Calculated results with some random noise added

approximate HSE06 gives La on the Al site next to La replacing an Al atom in corundum (Al2O3) a transition level above valence band (+2/+1) of 0.61 eV.
approximate r2SCAN gives Si(i)(+4) in HfO2 in Pca21 (polar orthorhombic) a rate-limiting migration barrier (along [0 0 1]) of 1.76 eV.
approximate HSE06 gives Se on S's site next to a vacancy of S in bulk 2H-MoS2 (remark: Se_S–v_S(-1) has its parts in two layers; at or just beyond a band edge in HSE06) a (-1/-2) level measured from the valence band maximum of 1.05 eV.
approximate HSE06 gives C on O's site next to interstitial H in Hf0.5Zr0.5O2 in hafnia's polar orthorhombic form, with Hf and Zr in alternate (001) planes (remark: the host may rearrange around C_O(+4)) an energy gain upon C_O(+4) + H_i(+1) → C_O–H_i(+5) of -0.31 eV.
approximate HSE06 predicts that the 1NN complex of one La atom in place of a host Zr atom with Ta substituting for Zr in monoclinic ZrO2 has a transition level below conduction band (0/-1) of 0.33 eV.
approximate HSE06 gives a nearest-neighbor pair of a C_B substitution and a C atom occupying a B site in bulk hexagonal BN a pair binding energy (C_B(0) + C_B(+1) → C_B–C_B(+1)) of -0.11 eV.
approximate HSE06 predicts that a single Ge vacancy and a single H interstitial side by side in rutile GeO2 (remark: the host may rearrange around v_Ge–H_i(+1); the host may rearrange around v_Ge–H_i(0); v_Ge–H_i can rearrange into a lower defect) has a thermodynamic charge transition level (+1/0) from the valence band of 0.78 eV.
approximate HSE06 gives B substituting for Si next to a Si_i interstitial in diamond cubic Si in Fd-3m a transition level for +1/-1 relative to the VBM of 0.92 eV.